Estimates for ideal, clean interfaces

## Ni₃Ge(111)/xenon(100)
ML-predicted r2SCAN+rVV10 results
remark: this method failed a lab check: work of separation
interfacial work of separation: 0.29 J/m²